Estimates, from a fitted model

Columns: ML-estimated elastic constant C33 [gigapascals]; ML-estimated shear modulus μ [gigapascals]
F2: 11.0 3.52
Mn12CaSr2Te9Se6: 74 18.1
LuNi2B2O: 321 91
Ta2ScGd3Li2O12: 238 72
RhBr3 [R-3c]: 53 16.1